Machine-learning estimates, not calculations

rhombohedral SrCN<sub>2</sub>(01-12)/orthorhombic CoAsS(120) junction | ML-estimated r²SCAN+rVV10 | work of separation (WoS): 0.61 J m⁻²
ε-GaSe(0001)/post-perovskite CaPtO<sub>3</sub>(010) junction | ML-estimated r²SCAN+rVV10 | work of separation (WoS): 0.73 J m⁻²
cubic Ir<sub>3</sub>Ge<sub>7</sub>(110)/tetragonal Mo<sub>5</sub>Ge<sub>3</sub>(110) junction | ML-estimated r²SCAN+rVV10 | work of separation (WoS): 3.25 J m⁻²
cubic Rb<sub>2</sub>Se(110)/rhombohedral NaInSe<sub>2</sub>(10-14) junction | ML-estimated r²SCAN+rVV10 | work of separation (WoS): 0.42 J m⁻²
P213 RhSi(110) on Pm-3m TiRe(110) | ML-estimated r²SCAN+rVV10 | work of separation (WoS): 4.22 J m⁻²
tetragonal TaRu(110)/D0a Cu<sub>3</sub>Al(021) junction | ML-estimated r²SCAN+rVV10 | work of separation (WoS): 4.03 J m⁻²
cubic LiZn(111)/3C-Ag(111) junction | ML-estimated r²SCAN+rVV10 | work of separation (WoS): 1.48 J m⁻²
orthorhombic RuB<sub>2</sub>(110)/cubic Ca(100) junction | ML-estimated r²SCAN+rVV10 | work of separation (WoS): 2.61 J m⁻²